Estimates, from a fitted model

The ML-estimated volume per atom of Ce6Ga17Pd6 is 18.66 Å³ per atom (room temperature).
As2Au5F21's ML-estimated temperature of fusion is 443 K.